Rough figures, taken from calculations and perturbed at random

1. sapphire (Al2O3), N–N defect pair (N_O–N_O): approximate HSE06 transition level above valence band (0/-1) 3.45 eV
2. HfO2 (space group Pca2_1, No. 29), Sc–vacancy defect pair (Sc_Hf–Va_O): approximate HSE06 transition level above valence band (+2/+1) 0.39 eV
3. monoclinic ZrO2, Nb at the Zr position: approximate HSE06 transition level above valence band (0/-1) 5.07 eV
4. wurtzite GaN, Cd–P defect pair (Cd_Ga–P_N): approximate HSE06 (remark: Cd_Ga–P_N(+4) can rearrange into a lower defect; Cd_Ga–P_N(+4) may not be converged; Cd_Ga–P_N can rearrange into a lower defect) transition level above valence band (+4/0) 0.81 eV
5. Cu2O (space group Pn-3m, No. 224), Na–H defect pair (Na_Cu–H_i): approximate HSE06 (remark: Na_Cu–H_i(-1) is lower with its parts further apart) transition level above valence band (0/-1) 1.44 eV
6. HfZrO4 (space group Pc), Ga on Hf's site next to Si on Hf's site, an ordered alloy: approximate HSE06 transition level above valence band (0/-1) 1.1 eV
7. 4H-SiC (space group P63mc), B on Si's site next to P on C's site: approximate HSE06 (remark: B_Si–P_C(+1) can rearrange into a lower defect; B_Si–P_C(0) can rearrange into a lower defect; at or just beyond a band edge in HSE06) transition level above valence band (+1/0) 0.41 eV
8. 2H-WSe2 (space group P6_3/mmc, No. 194), N–Ta defect pair (N_Se–Ta_W): approximate HSE06 transition level above valence band (0/-1) 0.66 eV